ML-r2SCAN gives WP2 on top of Si(001) a specific interface energy γi of 1.41 J/m².

ML-r2SCAN predicts that NiP3 on top of SiGe(110) has a specific interface energy γi of 0.74 J/m².

ML-r2SCAN gives Gd on ZnS(110) a specific interface energy γi of -4.24 J/m².

ML-r2SCAN gives RhIn on ZnO(10-10) a specific interface energy γi of 1.14 J/m².

ML-r2SCAN predicts that Ni4B3 on top of SiGe(110) has a specific interface energy γi of 0.79 J/m².

ML-r2SCAN predicts that RhSi on top of Cd2SeTe(001) has a specific interface energy γi of 1.31 J/m².

ML-r2SCAN predicts that Au3Zn on c-BN(001) has a specific interface energy γi of 4.72 J/m².

ML-r2SCAN predicts that Y5Ge3 on top of AlAs(110) has a specific interface energy γi of -0.36 J/m².

ML-r2SCAN predicts that ScB12 on top of ZnTe(110) has a specific interface energy γi of 1.72 J/m².

ML-r2SCAN predicts that NbO on top of β-Ga2O3(-201) has a specific interface energy γi of -2.58 J/m².

ML-r2SCAN predicts that ScZn12 on top of InAs(110) has a specific interface energy γi of 0.62 J/m².

ML-r2SCAN predicts that W on BeTe(001) has a specific interface energy γi of 2.41 J/m².

ML-r2SCAN gives VB on top of InGaP2(001) a specific interface energy γi of 1.58 J/m².

ML-r2SCAN predicts that Gd3Si5 on top of GaN(000-1) has a specific interface energy γi of 0.36 J/m².

ML-r2SCAN predicts that Y5Si3 on top of AlAs(001) has a specific interface energy γi of -0.49 J/m².

ML-r2SCAN predicts that CuGa2 on top of ZnTe(110) has a specific interface energy γi of 0.71 J/m².

ML-r2SCAN predicts that TiPdGe on CdSe(0001) has a specific interface energy γi of 0.26 J/m².

ML-r2SCAN gives CoAl on Ga2AsSb(001) a specific interface energy γi of 1.34 J/m².

ML-r2SCAN gives ScRh3 on top of ZnO(0001) a specific interface energy γi of -1.89 J/m².

ML-r2SCAN gives ScGe on top of 4H-SiC(000-1) a specific interface energy γi of 1.72 J/m².

ML-r2SCAN predicts that PtGe on diamond(110) has a specific interface energy γi of 4.23 J/m².

ML-r2SCAN gives NbIr on top of N-terminated diamond(110) a specific interface energy γi of 5.07 J/m².

ML-r2SCAN gives VSi2 on top of AlGaAs2(110) a specific interface energy γi of 1.68 J/m².

ML-r2SCAN predicts that RhSi on In2AsP(110) has a specific interface energy γi of 1.10 J/m².

ML-r2SCAN predicts that ScSn2 on top of α-Ga2O3(0001) has a specific interface energy γi of -3.29 J/m².

ML-r2SCAN gives RhSn2 on top of H-terminated diamond(110) a specific interface energy γi of -0.11 J/m².

ML-r2SCAN gives NiAs on top of 6H-SiC(0001) a specific interface energy γi of 1.51 J/m².

ML-r2SCAN predicts that Zr5Si3 on top of Ga2AsP(001) has a specific interface energy γi of 0.05 J/m².

ML-r2SCAN gives α-FeSi2 on top of AlSb(110) a specific interface energy γi of 1.63 J/m².

ML-r2SCAN gives SrGe on top of 6H-SiC(000-1) a specific interface energy γi of 1.81 J/m².

ML-r2SCAN gives VNi3 on top of ZnTe(110) a specific interface energy γi of 1.27 J/m².

ML-r2SCAN gives La5Si3 on top of AlGaSb2(110) a specific interface energy γi of -0.87 J/m².